Compound & Method & Remark & Effective metal work function [eV] \\
\hline
crystalline NiAg/Al₂O₃ stack, interfacial oxygen 4.5 nm⁻² & ML-r2SCAN & a learned potential made the glass; this method failed a lab check & 5.6 \\
crystalline TiRhN₂/Al₂O₃ stack & ML-r2SCAN & a learned potential made the glass; this method failed a lab check & 3.9 \\
crystalline TaMo/Al₂O₃ stack & ML-r2SCAN & a learned potential made the glass; this method failed a lab check & 4.2 \\
HfSb/ZrO₂ stack & ML-r2SCAN & a learned potential made the glass; this method failed a lab check & 3.8 \\
Mo3Ba on amorphous SiO2 & ML-r2SCAN & a learned potential made the glass; this method failed a lab check & 2.9 \\
GaNb/HfO₂ stack, interfacial oxygen 2 nm⁻² & ML-r2SCAN & a learned potential made the glass; this method failed a lab check & 4.3 \\
ReNi/SiO₂ stack & ML-r2SCAN & a learned potential made the glass; this method failed a lab check & 4.3 \\
Cu₃Ta/HfSiO₄ stack & ML-r2SCAN & a learned potential made the glass; this method failed a lab check & 4.2 \\
Tl₃Ta/Al₂O₃ stack & ML-r2SCAN & a learned potential made the glass; this method failed a lab check & 3.9 \\
crystalline Ca₃CoN₄/HfO₂ stack & ML-r2SCAN & a learned potential made the glass; this method failed a lab check & 3.7 \\
Ga₃W/SiO₂ stack & ML-r2SCAN & a learned potential made the glass; this method failed a lab check & 4.3 \\
Pd3Ba on amorphous HfSiO4 with 2 O/nm² between them & ML-r2SCAN & a learned potential made the glass; this method failed a lab check & 4.3 \\
crystalline Zr₃Hf/Al₂O₃ stack, interfacial oxygen 2 nm⁻² & ML-r2SCAN & a learned potential made the glass; this method failed a lab check & 3.6 \\
largely disordered HfNi/Al₂O₃ stack & ML-r2SCAN & a learned potential made the glass; this method failed a lab check & 3.7 \\
IrRe/SiO₂ stack & ML-r2SCAN & a learned potential made the glass; this method failed a lab check & 4.6 \\
crystalline HfTaC₂/Al₂O₃ stack, interfacial oxygen 2 nm⁻² & ML-r2SCAN & a learned potential made the glass; this method failed a lab check & 5.3 \\
Lu₃Pb/SiO₂ stack & ML-r2SCAN & a learned potential made the glass; this method failed a lab check & 3.5 \\
Zr₃Ta/SiO₂ stack & ML-r2SCAN & a learned potential made the glass; this method failed a lab check & 3.7 \\
crystalline NbZr on amorphous Al2O3 & ML-r2SCAN & a learned potential made the glass; this method failed a lab check & 3.7 \\
PtSr/SiO₂ stack & ML-r2SCAN & a learned potential made the glass; this method failed a lab check & 2.9 \\
crystalline Rh₃Ru/HfO₂ stack, interfacial oxygen 7 nm⁻² & ML-r2SCAN & a learned potential made the glass; this method failed a lab check & 5.9 \\
PbMo/SiO₂ stack & ML-r2SCAN & a learned potential made the glass; this method failed a lab check & 4.0 \\
Ti₃Tc/SiO₂ stack & ML-r2SCAN & a learned potential made the glass; this method failed a lab check & 3.7 \\
IrNb/HfO₂ stack, interfacial oxygen 4.5 nm⁻² & ML-r2SCAN & a learned potential made the glass; this method failed a lab check & 4.4 \\